# Neural-network predictions for real and hypothetical materials (not simulated directly)

## LiAl7 (P4/mmm), (111) surface
ML-BEEF-vdW, on RPBE's structures results
CO adsorption energy (BEEF-vdW): -0.65 eV

## (112)-oriented BaMg5Cu2 surface (Immm)
ML-RPBE results
RPBE-calculated adsorption energy E_ads for OH: -1.53 eV

## (010)-oriented Fe3Ni3Sn2Se2 surface (C2/m)
ML-RPBE results
RPBE-calculated adsorption energy E_ads for CH3: 0.85 eV

## (211)-oriented Cu4TiTe4 surface (P-43m)
an ML model of the study of adsorption in HSE06 (starting from r²SCAN's structures) results
OH adsorption energy (HSE06): -0.14 eV

## (15-2)-oriented MgPdZn11 surface (C2/m)
ML-RPBE results
RPBE-calculated adsorption energy E_ads for CH3: 0.97 eV

## (010)-oriented RbNaMgCO4 surface (P21/c)
an ML model of the study of adsorption in HSE06 (starting from r²SCAN's structures) results
O adsorption energy (HSE06): 2.60 eV

## Fe2CoNi9 (P4/mmm), (001) surface
an ML model of the study of adsorption in HSE06 (starting from r²SCAN's structures) results
H adsorption energy (HSE06): -0.60 eV

## I3GaH3 (Pm-3n), (100) surface
ML-r²SCAN results
r²SCAN adsorption energy of H: 0.54 eV

## (100)-oriented IrPd2Ga8 surface (C2/m)
an ML model of the study of adsorption in HSE06 (starting from r²SCAN's structures) results
F adsorption energy (HSE06): -0.60 eV

## (015)-oriented PtMoB2 surface (Amm2)
ML-BEEF-vdW, on RPBE's structures results
energy of adsorption E_ad of oxygen at the BEEF-vdW level: -0.95 eV

## (001)-oriented Fe5SnB2 surface (I4/mcm)
ML-r²SCAN results
r²SCAN adsorption energy of F: -0.61 eV

## yttrium sulfide (Y2S3) (C2/m), (131)-oriented surface
an ML model of the study of adsorption in HSE06 (starting from r²SCAN's structures) results
S adsorption energy (HSE06): 0.18 eV

## (103)-oriented PaPuSe4 surface (P4/mmm)
ML-RPBE results
C adsorption energy (RPBE): 4.16 eV

## ZnIn2Te4 (I-4), (100) surface
ML-RPBE results
S adsorption energy (RPBE): 0.26 eV

## (100)-oriented Sn3P4 surface (P-43m)
an ML model of the study of adsorption in HSE06 (starting from r²SCAN's structures) results
O adsorption energy (HSE06): 0.66 eV

## divanadium phosphide (V2P) (I4/mcm), (101)-oriented surface
ML-BEEF-vdW, on RPBE's structures results
energy of adsorption E_ad of hydrogen at the BEEF-vdW level: -0.82 eV

## (001)-oriented La10As19 surface (P42/n)
an ML model of the study of adsorption in HSE06 (starting from r²SCAN+rVV10's structures) results
O adsorption energy (HSE06): -0.16 eV

## (012)-oriented Sr3Li24LaAl3Sn surface (Pmc21)
an ML model of the study of adsorption in HSE06+D4 (starting from r²SCAN's structures) results
F* adsorption energy ΔE_ads (hybrid DFT, HSE06+D4): -3.12 eV

## (111)-oriented ordered Sr0.75Ca0.25FeO3 surface (Amm2)
ML-RPBE results
C adsorption energy (RPBE): 2.96 eV

## (11-22)-oriented Cu3WSe5 surface (P312)
ML-r²SCAN results
r²SCAN adsorption energy of Cl: -0.41 eV

## (11-20)-oriented Sc3Co4P surface (R-3m)
ML-RPBE results
N adsorption energy (RPBE): -1.81 eV

## (301)-oriented NdRhGe surface (Pnma)
ML-RPBE results
O adsorption energy (RPBE): -1.17 eV

## (116)-oriented Na4Mg2S surface (I4/mmm)
ML-r²SCAN results
r²SCAN adsorption energy of O: -1.87 eV

## NiZn3 (P63/mmc), (0001) surface
ML-RPBE results
S adsorption energy (RPBE): -0.87 eV